Note: every value here is a machine-learned estimate of the named method's result; none was calculated or measured. Some random noise has been added.

For reference, the ML-HSE06 binding energy (positive if they attract) (between neutral defects) for the C–B complex (C_i–B_i) in ceria (CeO2) (Fm-3m) is 3.2 eV.
The association energy for neutral pair from neutral constituents (energy cost of separating the pair) that ML-HSE06 assigns to a Cu substitutional on Si neighboring a B substitutional on Si in zinc-blende SiGe (modeled as an ordered alloy) is about 0.2 eV.
What does ML-r²SCAN give for the impurity-modified work of separation of Sr (001) deposited over 1/2 ML of C on LaScO$_3$ (100) (remark: not checked against measurements)? 0.88 J/m².
The ML-HSE06 pairing energy (isolated defects minus complex) for neutral defects for C on Si's site next to interstitial N in zinc-blende SiGe (F-43m, an ordered alloy) is about 0.62 eV.
The short answer is that the ML-HSE06 binding energy (positive if they attract) (between neutral defects) for a defect pair of an interstitial tungsten atom and a palladium dopant on a scandium site in C-type Sc$_2$O$_3$ is about 3.2 eV.
Turning to a Fe–Hf defect pair (Feᵢ–Hf_Ge) in germanium (Ge), the ML-HSE06 binding energy for neutral pair from neutral constituents (> 0 is attractive) amounts to 1.4 eV.
Result for interstitial gold adjacent to a titanium self-interstitial in anatase titanium(IV) oxide (I4_1/amd, #141), ML-HSE06 level, Eb (positive means attraction) for neutral pair from neutral constituents: about 0.9 eV.
Note that the ML-r²SCAN work of adhesion (energy per area to part the interface into relaxed surfaces, leaving the impurity where the energy is lower) for the interface between Rh (001) and SnO$_2$ (110) containing Mg at a dose of 9.3e14 cm^-2 (remark: not checked against measurements) is 1.7 J/m².
Next is the interface between Ag (111) and Mo-terminated Mo$_3$Si (001) containing a sheet density of 1.1e15 Cl atoms per cm² (remark: not checked against measurements), where ML-r²SCAN puts the work of separation (relaxed, with the impurity staying on whichever surface gives the lower energy) at 0.59 J/m².
The ML-HSE06 prediction for the binding energy (neutral defects, > 0 is attractive) of a Mg_Ge-Pt_i pair in zinc-blende Si0.5Ge0.5 (F-43m, modeled as an ordered alloy) is about 3.5 eV.
For reference, the ML-r²SCAN interface segregation energy for Ga at a site normally held by Si placed at the V-on-SiGe (110) interface (remark: an idealized interface) is -0.5 eV.
ML-HSE06 predicts the binding energy (positive if they attract) (between neutral defects) for a defect pair of Fe substituting for Ge and Nb substituting for Si in zincblende Si0.5Ge0.5 (F-43m, an ordered alloy) to be 2.3 eV.
With the ML-HSE06 functional, the trap binding energy (last interstitial only, all species neutral, positive if trapped) for the defect in Ge made by adding interstitial C to the Zn2V complex works out to about 4.7 eV.
The short answer is that the ML-r²SCAN interfacial dopant segregation energy for substitutional C on the Si site in the interfacial region of Ti$_3$Rh$_5$/SiGe (110) (remark: an idealized interface) is about -0.1 eV.
